orthorhombic SrGd$_2$Ti$_3$O$_{10}$ (#63)
functional: ML-DFT-r2SCAN
hole mass parallel to the c-axis: 3.3 m0

trigonal CsScPuBr$_6$ (#149)
functional: ML-r²SCAN+U+rVV10
hole mass parallel to the c-axis: 48 m0

rhombohedral Cu$_3$TaSSe$_3$ (#160)
functional: ML-DFT-r2SCAN
hole mass parallel to the c-axis: 0.86 m0

CaYLiTe2Se (C2)
functional: ML-r²SCAN+rVV10
hole mass parallel to the c-axis: 0.57 m0